In place of calculations or measurements, all entries below give a machine-learned model's estimate of what the named method would yield. Some random noise has been added.

We report the estimated HSE06 capture energy (drop in energy on adding one neutral interstitial to the neutral cluster) for an extra Ag atom between lattice sites held at a vacancy whose nearest neighbours include three Si in diamond-cubic germanium (Fd-3m) as 3.83 eV.
The table lists the estimated HSE06 interstitial trapping energy (energy before capture minus energy after, neutral charge states throughout) for an interstitial Pd atom attached to a vacancy whose nearest neighbours include two N in elemental silicon-I as 3.0 eV.
The interstitial binding energy (relative to the existing neutral cluster and a distant neutral interstitial, positive if bound) for one Pd atom in an interstitial position trapped by the C3V cluster in diamond-cubic germanium, according to estimated HSE06, is about 3.0 eV.
If estimated HSE06 is used for the (Re_Si–Ga_Si) defect complex in silicon-I, the resulting binding energy (neutral pair from neutral constituents, energy cost of separating the pair) is about 0.6 eV.
For the binding energy (> 0 is attractive) for neutral pair from neutral constituents for the Sn_Ge-Nb_Ge associate in Ge, the estimated HSE06 value is 0.7 eV.
What does estimated HSE06 give for the total binding energy (fully separated minus clustered, neutral charge states throughout) of a vacancy whose nearest neighbours include one Mg and one P in diamond cubic Si (Fd-3m)? 4.2 eV.
Note on a substitutional Fe atom neighboring C at an interstitial site (Fe_Si–C_i) in Si-I: binding energy (positive if they attract) (between neutral defects) with estimated HSE06 is 1.8 eV.
What does estimated HSE06 give for the binding energy of the complex (neutral pair from neutral constituents, positive = bound) of the C<sub>Ge</sub>-Be<sub>Ge</sub> associate in zinc-blende SiGe (F-43m, an ordered alloy)? 0.19 eV.
[estimated HSE06] The complex binding energy (neutral defects, positive means attraction) for the Nb(Ge)–Pt(Ge) center in zincblende SiGe (atomically ordered alloy) is 1.5 eV.
We report the estimated HSE06 binding energy for neutral defects (positive if bound) for the niobium-selenium pair ($\mathrm{Nb_{i}}$–$\mathrm{Se_{Ge}}$) in Ge as 0.95 eV.
The estimated HSE06 data give the binding energy (positive if they attract) (between neutral defects) for the complex formed by Zn substituting for Si and Y substituting for Ge (Zn_Si–Y_Ge) in zinc blende Si0.5Ge0.5 (ordered alloy structure) as 1.8 eV.
With estimated HSE06, the cluster binding energy (isolated neutral vacancy and dopants minus the neutral cluster) for a vacancy with one Bi and three S on neighbouring lattice sites in diamond-cubic germanium (Fd-3m, no. 227) is 8.4 eV.
Turning to an extra Cr atom between lattice sites trapped by the vacancy-dopant cluster PV in diamond cubic Si (Fd-3m), the estimated HSE06 attachment energy (one extra neutral interstitial joining a neutral cluster, positive if bound) amounts to about 3.04 eV.
Going by estimated HSE06, the pair binding energy (neutral pair from neutral constituents, isolated defects minus complex) for a complex of a selenium-for-silicon substitution and an aluminum-for-silicon substitution in zinc-blende SiGe (F-43m, long-range-ordered alloy) should be 1.8 eV.
Here the total binding energy (energy released on assembling the neutral cluster from isolated neutral defects) for the dopant-decorated vacancy SZn3V in diamond-cubic germanium (Fd-3m) is given by estimated HSE06 as 5.34 eV.
The estimated HSE06 data give the neutral-interstitial binding energy for interstitial Cr bound to the dopant-decorated vacancy C4V in Ge as 3.61 eV.
Estimated binding energy (positive = bound) for neutral pair from neutral constituents for the complex formed by a substitutional Au impurity at the Ge site and a substitutional Sc impurity at the Si site (Au_Ge–Sc_Si) in zinc-blende GeSi (F-43m, chemically ordered alloy) (estimated HSE06): 1.23 eV.
Here the interstitial trapping energy (energy before capture minus energy after, neutral charge states throughout) for the Sc interstitial attached to the vacancy-centred Ga2V cluster in silicon-I is given by estimated HSE06 as about 2.5 eV.
